Values estimated by a neural network:

When NaNdS2 (11-20) (space group R3m) is calculated with ML-r²SCAN (remark: 4f levels left out), the estimated Eg(surface) is 2.45 eV. We ran ML-r²SCAN on zinc silicon phosphide (101) (space group I-42d) and found that its estimated Eg(surface) is 1.13 eV. We ran ML-r²SCAN on the (010) surface of Ca2As2O7 (space group C2/m) and found that its estimated Eg(surface) is 4.29 eV. We ran ML-r²SCAN on Sr5Si2P6 (100) (space group C2/c) and found that its estimated Eg(surface) is 1.12 eV. When TbSc2O4Br (100) (space group P4/mmm) is calculated with ML-r²SCAN (remark: 4f levels left out), the estimated Eg(surface) is 3.80 eV. When Sn5S2(AsS4)2 (010) (space group P-1) is calculated with ML-r²SCAN, the estimated Eg(surface) is 1.28 eV. When the (110) surface of Sr3MnSb2O9 (space group C2/c) is calculated with ML-r2SCAN+U, the estimated Eg(surface) is 1.02 eV. When the (100) surface of Li2ZnSiS4 (space group Pmn21) is calculated with ML-r²SCAN, the estimated Eg(surface) is 3.39 eV. When the (001) surface of Sr2GeAs2 (space group P21/c) is calculated with ML-r2SCAN+rVV10, the estimated Eg(surface) is 0.72 eV. When SrU2O6 (001) (space group C2/m) is calculated with ML-r2SCAN+U, the estimated Eg(surface) is 1.38 eV. When LiHSeO4 (100) (space group P21/c) is calculated with ML-r2SCAN+rVV10, the estimated Eg(surface) is 4.77 eV. We ran ML-r²SCAN on FrMgSb (010) (space group Pnn2) and found that its estimated Eg(surface) is 0.94 eV. When RaTa2N4 (100) (space group Cmcm) is calculated with ML-r²SCAN, the estimated Eg(surface) is 0.63 eV. We ran ML-r2SCAN+rVV10 on MgZn2CdTe4 (101) (space group I-42m) and found that its estimated Eg(surface) is 1.59 eV. When Ba3CaRu2O9 (10-10) (space group P63/mmc) is calculated with ML-r²SCAN, the estimated Eg(surface) is 1.10 eV. When CdZnSe2 (101) (space group I-42d) is calculated with ML-r2SCAN+rVV10, the estimated Eg(surface) is 0.83 eV. We ran ML-r²SCAN on double perovskite LiLa2IrO6 (11-3) and found that its estimated Eg(surface) is 0.25 eV. When Nb2Mg3S8 (100) (space group Pbam) is calculated with ML-r²SCAN, the estimated Eg(surface) is 0.92 eV. When Tm2MgS4 (100) (space group Pnma) is calculated with ML-r²SCAN (remark: 4f levels left out), the estimated Eg(surface) is 2.62 eV. When La2BeS4 (001) (space group P21/c) is calculated with ML-r²SCAN, the estimated Eg(surface) is 2.40 eV. We ran ML-r²SCAN on the (100) surface of MgTiRhAl (space group F-43m) and found that its estimated Eg(surface) is 0.18 eV. We ran ML-r2SCAN+rVV10 on Bi3InS6 (10-1) (space group P21/m) and found that its estimated Eg(surface) is 1.23 eV. We ran ML-r2SCAN+rVV10 on AgInTeO (010) (space group Cc) and found that its estimated Eg(surface) is 0.31 eV. We ran ML-r2SCAN+rVV10 on the (001) surface of K2HgI4 (space group P21/m) and found that its estimated Eg(surface) is 2.09 eV.